Machine-learning estimates, not calculations

## Fm-3m LaS(100)/Fm-3m Ir(111) stack
estimated r2SCAN+rVV10 results
work of separation (WoS): 2.89 J/m^2

## Fm-3m Cu(110)/I4/mcm W5Si3(110) stack
estimated r2SCAN+rVV10 results
work of separation (WoS): 4.3 J/m^2

## Fm-3m InTe(110) on Fm-3m PtSn2(110)
estimated r2SCAN+rVV10 results
work of separation (WoS): 1.05 J/m^2

## P6_3/mmc VP(10-10)/C2/m TiO(20-1) stack
estimated r2SCAN+rVV10 results
work of separation (WoS): 2.18 J/m^2

## Rh(001)/fluorite-structured CeO2(111) interface
estimated r2SCAN+rVV10 results
remark: this method failed a lab check: a work of adhesion's change between two substrates
interfacial cleavage energy: 1.91 J/m^2

## Pnma Ni3B(010) on P4/nmm SrHBr(001)
estimated r2SCAN+rVV10 results
remark: this method failed a lab check: work of separation
work of separation (WoS): 0.73 J/m^2

## Al(111)/monoclinic tungsten trioxide-structured WO3(010) interface
estimated r2SCAN+rVV10 results
remark: this method failed a lab check: a work of adhesion's change between two substrates
interfacial cleavage energy: 1.63 J/m^2

## Pm-3m NbRh3(111)/Cmcm Y3Ge4(001) stack
estimated r2SCAN+rVV10 results
work of separation (WoS): 3.2 J/m^2

## P-3m1 CaI2(0001)/Immm CsS(010) stack
estimated r2SCAN+rVV10 results
work of separation (WoS): 0.16 J/m^2

## P4/mmm TiAlN2(001) [rock salt (100)] on P42/mnm MgH2(100)
estimated r2SCAN+rVV10 results
remark: this method failed a lab check: work of separation
work of separation (WoS): 2.03 J/m^2

## Fm-3m Pd(100) on P21/c Pb2O3(10-2)
estimated r2SCAN+rVV10 results
remark: this method failed a lab check: work of separation
work of separation (WoS): 1.65 J/m^2

## P-6m2 LiPd(10-10) on R-3m RbNdS2(10-11)
estimated r2SCAN+rVV10 results
remark: this method failed a lab check: work of separation
work of separation (WoS): 0.91 J/m^2

## Pnma Pt2Ge3(201) on P213 PtAl(100)
estimated r2SCAN+rVV10 results
work of separation (WoS): 2.26 J/m^2

## P-421c Pd4Se(110) on P42/mnm MoO2(101)
estimated r2SCAN+rVV10 results
work of separation (WoS): 2.16 J/m^2

## Pm-3m CoAl(111)/F-43m InP(111)B stack
estimated r2SCAN+rVV10 results
remark: this method failed a lab check: work of separation
work of separation (WoS): 3.66 J/m^2

## Zr(0001)/M′-fergusonite-structured YTaO4(−111) interface
estimated r2SCAN+rVV10 results
remark: this method failed a lab check: a work of adhesion's change between two substrates
interfacial cleavage energy: 2 J/m^2